Estimated by a model fitted to DFT

[ML-predicted HSE06] wurtzite ZnO (P63mc), In at a site normally held by Zn and one Zn atom in an interstitial position on neighbouring sites (remark: shallow levels aren't counted): transition level below conduction band (+3/+1) = 0.31 eV
[surrogate HSE06] monoclinic HfO2 (P21/c), nearest-neighbour configuration of the Cu_i defect and a single Cu interstitial: pair binding energy (Cu_i(+1) + Cu_i(+2) → Cu_i–Cu_i(+3)) = -0.09 eV
[ML-HSE06] Hf0.5Zr0.5O2 in hafnia's polar orthorhombic form, with Hf and Zr in alternate (001) planes, complex of Sc on the Zr site and Ti substituting for Hf: equilibrium binding energy at mid-gap = 0.09 eV
[ML-HSE06] monoclinic ZrO2, B_Zr-Hf_Zr complex (remark: shallow levels aren't counted): 0/-1 level, VBM-referenced = 1 eV
[ML-predicted HSE06] α-Al2O3, Hf on the Al site paired with interstitial Mn (remark: shallow levels aren't counted): -1/-2 level relative to the VBM = 7.75 eV
[ML-HSE06] 2H-MoS2 (P63/mmc), complex of a beryllium atom occupying a molybdenum site and nitrogen substituting for sulfur (remark: shallow levels aren't counted): energy of the -1/-2 transition below the conduction band bottom = 0.58 eV
[ML-predicted HSE06] 4H-SiC (P63mc), C on Si's site next to Sn on C's site: neutral complex dissociation energy = 1.87 eV
[surrogate HSE06] GaSb, Cd substituting Ga and migrating via a Ga vacancy, q = -4, zinc-blende: rate-limiting migration barrier = 2.21 eV
[estimated HSE06] InGaZnO4 (P2/m), Ge at a site normally held by In paired with a single Ti atom replacing Ga at nearest-neighbour distance, an ordered alloy: stabilization energy of the pair in Ge_In(+1) + Ti_Ga(+1) → Ge_In–Ti_Ga(+2) = -0.25 eV
[estimated HSE06] h-BN, F atom at an interstitial site beside a N_B substitution: binding energy of the complex formed via N_B(+1) + F_i(-1) → N_B–F_i(0) = 2.94 eV
[ML-HSE06] α-quartz SiO2, Fe substituting for Si next to S at an O site (remark: shallow levels aren't counted): thermodynamic charge transition level (0/-1) from the valence band = 3.51 eV
[ML-HSE06] diamond, Pd at a C site beside Ga at a C site (remark: shallow levels aren't counted): transition level above valence band (-2/-3) = 5.25 eV
[estimated HSE06] bulk 2H-WS2, Ba on W's site next to Mg on W's site: neutral complex dissociation energy = 2.25 eV
[ML-predicted HSE06] WSe2 (P63/mmc), migration of interstitial boron, bulk 2H, charge -1: migration barrier = 1.28 eV
[estimated HSE06] GaN (P63mc), interstitial Ni diffusion, wurtzite, charge +3: migration barrier = 1.55 eV
[estimated HSE06] zinc-blende ZnTe, Fe_Zn substitution next to an O_Te substitution: binding energy (positive if they attract) (Fermi level at mid-gap) = 0.26 eV
[ML-estimated HSE06] zircon-type ZrSiO4, F atom occupying an O site next to a Mg atom occupying a Zr site (remark: shallow levels aren't counted): thermodynamic charge transition level (+1/-1) from the valence band = 0.7 eV
[surrogate HSE06] diamond-cubic Ge (Fd-3m), cobalt atom at an interstitial site beside sulfur substituting for germanium: fixed-charge binding energy for S_Ge(0) + Co_i(+1) → S_Ge–Co_i(+1) = 0.74 eV
[surrogate HSE06] wurtzite AlN (P63mc), interstitial Al next to interstitial Cr (remark: shallow levels aren't counted): +4/+3 transition level relative to the CBM (downward) = 3.71 eV
[surrogate HSE06] rhombohedral LaAlO3, Ca in place of one Al atom next to a Co_i interstitial: binding energy (attraction positive) for Ca_Al(-1) + Co_i(-1) → Ca_Al–Co_i(-2) = 0.25 eV
[ML-predicted HSE06] zinc-blende ZnSe, Al on Zn's site next to a vacancy of Zn: reaction energy gain for Al_Zn(+1) + v_Zn(-1) → Al_Zn–v_Zn(0) = 0.57 eV
[surrogate HSE06] SiGe, ordered as zinc blende (the real alloy is random), O interstitial beside a Li interstitial: binding energy (positive if they attract) (Fermi level at mid-gap) = 0.35 eV
[estimated HSE] diamond cubic Si (Fd-3m), interstitial C next to interstitial vanadium (V, which isn't a vacancy): binding energy (positive if they attract) (C_i(0) + vanadium_i(0) → C_i–vanadium_i(0)) = 2.29 eV
[ML-estimated r2SCAN] YOF (R-3m), Sb in interstitial configuration carrying total charge +3, rhombohedral: long-range migration barrier = 2.22 eV
[estimated HSE06] SnO2, Sb in interstitial configuration with charge +1, rutile: hopping barrier for long-range diffusion = 0.82 eV
[ML-predicted HSE06] β-Ga2O3, C_i interstitial next to interstitial O: binding energy (attraction positive) for C_i(+2) + O_i(0) → C_i–O_i(+2) = 0.84 eV
[ML-predicted HSE06] fluorite CeO2, complex of Se at an O site and a Ni_i interstitial (remark: shallow levels aren't counted): position of the +1/0 level above the VBM = 2.46 eV
[ML-estimated HSE06] hafnon (HfSiO4), Sc substituting for Hf next to interstitial Ni: binding energy (positive if they attract) (Sc_Hf(-1) + Ni_i(-2) → Sc_Hf–Ni_i(-3)) = -0.53 eV
[estimated r2SCAN] TiN (Fm-3m), Pd migration by the vacancy mechanism, rock-salt, on N's site, paired with a vacancy of N: energy barrier for diffusion (excluding formation) = 3.37 eV
[ML-estimated HSE06] tetragonal SrTiO3, Ga on Sr's site next to interstitial Li: binding energy for E_F pinned at mid-gap = 0.3 eV
[estimated HSE06] anatase (TiO2), P substituting for Ti immediately neighbouring the Ga-on-Ti substitution: complex binding energy, Ga_Ti(-1) + P_Ti(+1) → Ga_Ti–P_Ti(0) = 0.33 eV
[ML-estimated HSE06] litharge-type SnO, complex of substitutional Mn on the Sn site and the S-on-O substitution at nearest-neighbour separation (remark: shallow levels aren't counted): 0/-1 level, VBM-referenced = 0.56 eV